Th3Pd3Sb4 in I-43d was studied in ML-HSE06, where its predicted E_gap equals 0.97 eV.
Ti2PTe in Cm was studied in ML-r²SCAN, where its plasma frequency equals 2.40 eV.
Within ML-HSE06 on a learned potential's paths, O hopping between interstitial positions in AlTiTaO6 in P2_12_12 (path: the easiest) is found to have an E_m of 0.84 eV.
Al2SnO4Cl2 in Pnma was studied in ML-r²SCAN, where its static dielectric constant equals 7.1.
Within ML-r2SCAN+rVV10, Cs7O2I3 in Cmmm is found to have a hole eff. mass of 2.85 m₀.
Within ML-r²SCAN, SrAl2SiO6 in C2/c (remark: without LO-TO splitting) is found to have a highest-frequency Γ mode without LO–TO splitting of 1082 1/cm.
a Ru3Al2Si3(-211) slab in P-1 was studied in ML-r²SCAN, where its ionization potential (IP) equals 4.70 eV.
Within ML-r2SCAN, quasi-harmonic to first order, ZnCu7SnPtW in P1 is found to have a r²SCAN orientation-averaged coefficient of linear thermal expansion at 300 K of 14.4 ×10⁻⁶ K⁻¹.